Surrogate-model predictions

estimated HSE06 hybrid DFT gives the Cd-Fe pair (Cd(Hf)–Feᵢ) in monoclinic hafnium dioxide (remark: shallow levels aren't counted) a charge-state transition level (3+/2+) referenced to the VBM of 0.07 eV.